# Values estimated by a neural network for materials that may not exist (not first-principles results)

We ran ML-r²SCAN on Er₆Ni₄Pd₅S₄ (P4/mmm) (remark: 4f levels left out) and found that its predicted VBM–CBM gap is 0.00 eV.

When Ca2Ni2Ag (Immm) is calculated with ML-r²SCAN, the predicted VBM–CBM gap is 0.00 eV.